compound	space group	case	functional	remark	result
amorphous In98Ag2 oxide	-	-	ML-r2SCAN+rVV10	a learned potential made the glass	formation energy E_f -1.76 eV/atom
R-3m AgScO2(0001) on Fm-3m CaO(100)	-	-	ML-r2SCAN+rVV10	this method failed a lab check	work of separation per unit area 1.19 J/m^2
InAs/Al0.6875Ga0.3125As0.9375P0.0625 on GaAs(001)	-	-	ML-HSE06+SOC	this method failed a lab check	valence-band offset (first layer minus the second layer) 0.73 eV
SrY13AlV2N20	P63/mmc	-	ML-DFT (r2SCAN)	-	enthalpy of formation -1.62 eV/atom
amorphous Hf51Si49 oxynitride with 50% N	-	-	ML-r2SCAN+rVV10	a learned potential made the glass	formation energy E_f -2.32 eV/atom
Al2CS(110) surface	No. 122	from the bulk band edges	ML-DFT (r2SCAN)	-	ionization potential 5.94 eV
amorphous Sb46S39Ge15	-	-	ML-r2SCAN+rVV10	a learned potential made the glass	formation energy E_f -0.08 eV/atom
Fm-3m BaF2(111)/P6_3/mmc C(0001) stack	-	-	ML-r2SCAN+rVV10	this method failed a lab check	work of separation per unit area 0.29 J/m^2
LiSmS2(01-15) surface	No. 166	-	ML-r2SCAN+rVV10	4f levels left out	ionization potential 5.40 eV
BaPt on amorphous HfO2	-	-	ML-DFT (r2SCAN)	a learned potential made the glass	unrelaxed W_sep 1.91 J/m^2
Nb	P63/mmc	dilute W solute	ML-DFT (r2SCAN)	-	solution enthalpy referenced to the pure solute element 0.12 eV
Sc6Zn2CO	Fm-3m	(111) surface	ML-DFT (r2SCAN)	-	E_vac − E_F 4.02 eV
ZrSe	Pnma	-	ML-DFT (r2SCAN)	-	mean linear CTE at 300 K 9.7 10⁻⁶/K
TlTiS4	No. 14	-	ML-DD-RSH-CAM with spin-orbit coupling	-	predicted band-gap energy 1.90 eV
Al	No. 194	isolated Si solute atom	ML-DFT (r2SCAN)	-	solution enthalpy referenced to the pure solute element 0.67 eV
BeAu/β-Ga2O3(001)	-	-	ML-r2SCAN with HSE06 band edges	this method failed a lab check	n-type Schottky barrier height 0.05 eV
amorphous SiO2/HfO2 stack with an oxide layer whose cations are 75% phosphorus and 25% uranium	-	-	ML-DFT (r2SCAN)	a learned potential made the glass; this method failed a lab check; the HfO2 is largely crystalline	threshold voltage shift -0.533 V
CoAlTeO6(1-20) surface	No. 15	-	ML-r2SCAN+U	-	specific surface energy 1.19 J/m^2
R-3c Ti2O3(01-12) on a Pnma SrTa2O6(100) substrate	-	-	ML-r2SCAN+rVV10 with HSE06 band edges	this method failed a lab check	n-type Schottky barrier height 0.16 eV
SnPd2Si3	P6/mmm	(10-10) surface	ML-DFT (r2SCAN)	-	CH3 adsorption energy (r2SCAN) 0.01 eV
Y2NiPd	No. 26	-	ML-DFT (r2SCAN)	-	Drude plasma frequency 3.51 eV
P31c Si3N4(10-10) on I-42m Cu2CdSnS4(001)	-	-	ML-r2SCAN+rVV10	this method failed a lab check	work of separation per unit area 1.32 J/m^2
Sc2O3(321) surface	No. 206	-	ML-DFT (r2SCAN)	-	specific surface energy 1.43 J/m^2
Tl3TiSb3S8	No. 166	-	ML-r2SCAN+rVV10	-	modulus of rigidity 23.1 GPa